crystal, symmetry, functional, result
Al2B3H25C25O20, P4/mmm, ML-DFT (r2SCAN), optical permittivity ε_opt 2.46
Zn7SrCaSi12O15(CN2)6N8, "P1, #1", ML-PBE0, optical permittivity ε_opt 2.77
barium lithium zirconium sulfide BaLi2ZrS4, "I222, #23", ML-r2SCAN and r2SCAN+rVV10, optical permittivity ε_opt 4.74
lithium magnesium iridium oxide Li3Mg2IrO6, "C2/m, #12", ML-DFT (r2SCAN), optical permittivity ε_opt 6.09
barium scandium phosphide Ba3ScP3, "P21/c, #14", ML-DFT (r2SCAN), electronic part of the relative permittivity at the r²SCAN level 7.21
MgZnAlPN4, "P1, #1", ML-DFT (r2SCAN), electronic part of the relative permittivity at the r²SCAN level 4.46
mercury zinc selenide HgZnSe2, "I-42d, #122", ML-DFT (r2SCAN), optical permittivity ε_opt 9.1
W2Si3As3Se4, P-6, ML-hybrid DFT (HSE06), optical permittivity ε_opt 9.8
Ga3AsSe3, "Cm, #8", ML-r2SCAN and r2SCAN+rVV10, optical permittivity ε_opt 8.0
magnesium cadmium sulfide Mg4CdS5, "R3m, #160", ML-r2SCANh, optical permittivity ε_opt 4.01
cerium aluminum nitride CeAlN2, "P21/c, #14", ML-hybrid DFT (HSE06), optical permittivity ε_opt 6.34
barium tantalum oxide BaTa2O6, "Cmcm, #63", ML-DFT (r2SCAN), electronic part of the relative permittivity at the r²SCAN level 4.61